Surrogate-model predictions

{"compound": "Fm-3m Rb2PtCl6(111) on R3m InSe(0001)", "method": "ML-predicted r2SCAN+rVV10", "work of separation (WoS) [J/m2]": 0.24}
{"compound": "cubic KZnF3 (100)/hexagonal MoSe2 (0001) junction", "method": "ML-predicted r2SCAN+rVV10", "work of separation (WoS) [J/m2]": 0.44}
{"compound": "fluorite-type NiSi2 (110)/cubic CoAl (100) junction", "method": "ML-predicted r2SCAN+rVV10", "work of separation (WoS) [J/m2]": 4.85}
{"compound": "cubic LaCd (110)/PbFCl-type LaSF (101) junction", "method": "ML-predicted r2SCAN+rVV10", "remark": "this method failed a lab check: work of separation", "work of separation (WoS) [J/m2]": 1.21}
{"compound": "hexagonal Nb5N6 (0001)/tetragonal Zr2Ni (110) junction", "method": "ML-predicted r2SCAN+rVV10", "work of separation (WoS) [J/m2]": 5}
{"compound": "hexagonal NbSe2 (0001)/WC-type MoP (10-11) junction", "method": "ML-predicted r2SCAN+rVV10", "work of separation (WoS) [J/m2]": 1.72}
{"compound": "1T-PtTe2 (0001)/hexagonal PtSn (10-10) junction", "method": "ML-predicted r2SCAN+rVV10", "work of separation (WoS) [J/m2]": 0.7}
{"compound": "C15 YRh2 (110)/tetragonal HgCdTe2 (100) [zincblende (110)] junction", "method": "ML-predicted r2SCAN+rVV10", "remark": "this method failed a lab check: work of separation", "work of separation (WoS) [J/m2]": 2.05}
{"compound": "L10 MnPt (101)/tetragonal HfH2 (112) junction", "method": "ML-predicted r2SCAN+rVV10", "work of separation (WoS) [J/m2]": 2.86}
{"compound": "Pna21 CdP2(100) on Pmc21 AlInN2(010) [wurtzite (10-10)]", "method": "ML-predicted r2SCAN+rVV10", "work of separation (WoS) [J/m2]": 1.67}
{"compound": "cubic BaNbO3 (111)/orthorhombic BaPdS2 (010) junction", "method": "ML-predicted r2SCAN+rVV10", "remark": "this method failed a lab check: work of separation", "work of separation (WoS) [J/m2]": 1.89}
{"compound": "trigonal Sc2C (01-11)/tetragonal SrMoO4 (101) junction", "method": "ML-predicted r2SCAN+rVV10", "remark": "this method failed a lab check: work of separation", "work of separation (WoS) [J/m2]": 1.48}
{"compound": "Fm-3m Co(111) on P63/mmc PdTe(0001)", "method": "ML-predicted r2SCAN+rVV10", "work of separation (WoS) [J/m2]": 2.41}
{"compound": "cubic CoAl (110)/orthorhombic Na2PtO2 (010) junction", "method": "ML-predicted r2SCAN+rVV10", "remark": "this method failed a lab check: work of separation", "work of separation (WoS) [J/m2]": 1.3}
{"compound": "orthorhombic BaGeO3 (001)/tetragonal Na2HgO2 (001) junction", "method": "ML-predicted r2SCAN+rVV10", "work of separation (WoS) [J/m2]": 0.48}
{"compound": "orthorhombic MoP2 (010)/fcc Pd (100) junction", "method": "ML-predicted r2SCAN+rVV10", "work of separation (WoS) [J/m2]": 3.57}
{"compound": "cubic Ir (100)/rhombohedral KErS2 (10-14) junction", "method": "ML-predicted r2SCAN+rVV10", "remark": "this method failed a lab check: work of separation", "work of separation (WoS) [J/m2]": 1.65}
{"compound": "tetragonal FePd (101)/tetragonal V3B2 (100) junction", "method": "ML-predicted r2SCAN+rVV10", "work of separation (WoS) [J/m2]": 4.37}
{"compound": "hexagonal Co (0001)/anti-ThCr2Si2-type La2BiO2 (103) junction", "method": "ML-predicted r2SCAN+rVV10", "work of separation (WoS) [J/m2]": 1.72}
{"compound": "cubic BaNbO3 (110)/rhombohedral Al2O3 (0001) junction", "method": "ML-predicted r2SCAN+rVV10", "remark": "this method failed a lab check: work of separation", "work of separation (WoS) [J/m2]": 1.91}
{"compound": "Cr (110) on β-gallia-type Ga2O3 (010)", "method": "ML-predicted r2SCAN+rVV10", "remark": "this method failed a lab check: a work of adhesion's change between two substrates", "interfacial cleavage energy [J/m2]": 3.1}
{"compound": "P6/mmm AlB2(10-12) on Imma SiB3(100)", "method": "ML-predicted r2SCAN+rVV10", "remark": "this method failed a lab check: work of separation", "work of separation (WoS) [J/m2]": 3.03}
{"compound": "Pm-3m CsBr(110) on P3121 GeO2(01-11)", "method": "ML-predicted r2SCAN+rVV10", "work of separation (WoS) [J/m2]": 0.74}
{"compound": "tetragonal Th2N2Te (101)/hexagonal CaAgAs (10-10) junction", "method": "ML-predicted r2SCAN+rVV10", "work of separation (WoS) [J/m2]": 1.38}
{"compound": "monoclinic Zn3Mo2O9 (001)/trigonal CaMg2As2 (0001) junction", "method": "ML-predicted r2SCAN+rVV10", "work of separation (WoS) [J/m2]": 1.13}
{"compound": "Be (0001) on SrF2 (111)", "method": "ML-predicted r2SCAN+rVV10", "remark": "this method failed a lab check: a work of adhesion's change between two substrates", "interfacial cleavage energy [J/m2]": 0.46}
{"compound": "Ca (001) on OsB2 (210)", "method": "ML-predicted r2SCAN+rVV10", "remark": "this method has passed no lab check, and failed one on pairs that react", "interfacial cleavage energy [J/m2]": 2.44}
{"compound": "pyrite CoS2 (100)/perovskite GdScO3 (100) junction", "method": "ML-predicted r2SCAN+rVV10", "remark": "this method failed a lab check: work of separation", "work of separation (WoS) [J/m2]": 0.99}
{"compound": "body-centered tetragonal In (001)/tetragonal YSi2 (001) junction", "method": "ML-predicted r2SCAN+rVV10", "work of separation (WoS) [J/m2]": 1.3}
{"compound": "C15 YNi2 (111)/trigonal Li2CeP2 (0001) junction", "method": "ML-predicted r2SCAN+rVV10", "remark": "this method failed a lab check: work of separation", "work of separation (WoS) [J/m2]": 1.86}
{"compound": "cubic GaAs (110)/tetragonal InGaAs2 (112) [zincblende (110)] junction", "method": "ML-predicted r2SCAN+rVV10", "work of separation (WoS) [J/m2]": 1.61}
{"compound": "Pt3Sn (111) on anatase-type TiO2 (101)", "method": "ML-predicted r2SCAN+rVV10", "remark": "this method failed a lab check: a work of adhesion's change between two substrates", "interfacial cleavage energy [J/m2]": 0.74}